Estimates, from a fitted model

Table. ML-estimated bulk modulus [GPa].
SrReI9: 10.0
FeCO3F (space group #190): 63
Ba3Au3C6BrF7: 29.1
Fe4Ti3P4: 185
Co0.05Fe1.95O3: 209
Mg4ZrGaN5: 135
Sr2Gd8Ir: 30.4
GdSiNO2: 126